Surrogate-model predictions

According to estimated r2SCAN+rVV10, rhombohedral AgScO₂(0001)/cubic Si(110) has a work of separation of 2.11 J/m².
At the estimated r2SCAN+rVV10 level, C15 ScNi₂(111)/cubic SrZrO₃(100) (remark: this method failed a lab check: work of separation) shows a work of separation of 2.55 J/m².
At the estimated r2SCAN+rVV10 level, cubic LaPb₃(100)/cubic CoSi(100) shows a work of separation of 2.15 J/m².
At the estimated r2SCAN+rVV10 level, rhombohedral B₆As(011̄2)/trigonal La₂O₂S(0001) shows a work of separation of 1.62 J/m².
At the estimated r2SCAN+rVV10 level, Fm-3m TiC(100) on Pnnm CuSe2(010) shows a work of separation of 0.79 J/m².
At the estimated r2SCAN+rVV10 level, hexagonal Ti(0001)/orthorhombic Rb₂Se₃(110) (remark: this method failed a lab check: work of separation) shows a work of separation of 2.21 J/m².
At the estimated r2SCAN+rVV10 level, cubic YNiBi(110)/cubic FeSi(110) shows a work of separation of 2.99 J/m².
According to estimated r2SCAN+rVV10, Fd-3m LaNi2(110) on Pm-3m YbHg(110) has a work of separation of 2.37 J/m².
At the estimated r2SCAN+rVV10 level, Pm-3m YB6(111) on I4/mmm MoSi2(110) shows a work of separation of 2.44 J/m².
According to estimated r2SCAN+rVV10, hexagonal MoC(112̄0)/SiO₂(101) [I4̄2d] (remark: this method failed a lab check: work of separation) has a work of separation of 2.35 J/m².
According to estimated r2SCAN+rVV10, tetragonal YB₄(100)/hexagonal NiSb(101̄0) has a work of separation of 1.87 J/m².
At the estimated r2SCAN+rVV10 level, tetragonal TiGa₃(001)/orthorhombic ScGe₂(001) shows a work of separation of 2.67 J/m².
According to estimated r2SCAN+rVV10, hexagonal Ta₂AlC(0001)/cubic Fe₄N(111) has a work of separation of 5.36 J/m².
At the estimated r2SCAN+rVV10 level, fcc Pt(110)/hexagonal Zn(0001) shows a work of separation of 4.12 J/m².
According to estimated r2SCAN+rVV10, Im-3m W(110) on R-3m Sb2Te3(0001) (remark: this method failed a lab check: work of separation) has a work of separation of 1.81 J/m².
At the estimated r2SCAN+rVV10 level, tetragonal CdZnTe₂(112) [zincblende (110)]/rhombohedral RbTmS₂(101̄4) shows a work of separation of 0.43 J/m².